Rough figures, taken from calculations and perturbed at random

* fcc Pt, Co on Pt moving with a neighbouring V_Pt: approximate r2SCAN (remark: In r2SCAN the guest polarises the host, so that the supercell has 24 Bohr magnetons at the lowest form, and 20 at the saddle; The program warned of saddle_point at the lowest form or on the highest hop, so an electronic state may not be the lowest) kinetic barrier to long-range diffusion (in all three dimensions) 1.62 eV